Surrogate-model predictions

surrogate HSE gives N on O's site next to P on Hf's site in monoclinic HfO2 [P21/c] (remark: shallow levels aren't counted) a transition level ε(2−/4−) measured from the VBM of 5.45 eV.
estimated HSE gives La(Hf)–Ga(Hf) in monoclinic HfZrO4 [Pc] (chemically ordered alloy) a binding energy of the complex (> 0 is attractive) for (Ga(Hf)–La(Hf))^{2-} formed from Ga(Hf)^{1-} + La(Hf)^{1-} of 0.13 eV.